Surrogate-model predictions

{"formula": "CaBr₂(010) deposited on Ba₂PdF₆(100)", "xc": "surrogate r2SCAN+rVV10", "ideal work of separation [J m-2]": 0.82}
{"formula": "Cu₃Al(001) deposited on VNi₃(101)", "xc": "surrogate r2SCAN+rVV10", "ideal work of separation [J m-2]": 3.98}